Neural-network predictions for known or invented materials.

[an ML model of a dielectric-dependent hybrid with spin–orbit coupling] PbTiO3/NaNbO3 heterojunction grown on K0.5Ag0.5TaO3(001) (remark: this method failed a lab check): VBO (PbTiO3 relative to NaNbO3) = 1.1 eV
[ML-r²SCAN+rVV10] Ba2AuSi in R3m, (11-20) surface: workfunction = 2.6 eV
[ML-RPBE] (001)-oriented LaReN2 surface in #123: CO adsorption energy (RPBE) = -1.2 eV
[ML-r2SCAN] Ni7NbSb2 in #176: estimated E_gap = 0.0 eV